Output of a DFT surrogate for known or invented materials (not calculations)

According to ML-r²SCAN+rVV10, RbNb2PSe10 in Pc has an estimated smallest direct gap of 1.30 eV.

According to ML-r²SCAN+rVV10 with HSE06 band edges, Imm2 Cu2SnTe3(010) on P63/mmc Mg3BN3(10-10) (remark: this method failed a lab check) has a p-type barrier height of 1.22 eV.

According to ML-DFT-HSE06, Sr3TeO6 in #2 has an estimated smallest direct gap of 5.19 eV.

According to ML-DFT-PBEsol, Re2B5 in C2 has a volume per atom of 8.75 A^3/atom.